Machine-learning estimates (not calculations):

[ML-r2SCAN+rVV10] Ag2CdSnSe3S in P1, (010) surface: ionization potential = 5.81 eV
[ML-DFT-r2SCAN] tungsten in Pm3̄n, dilute limit of Rh doping: heat of solution with respect to the pure elemental solute = -0.01 eV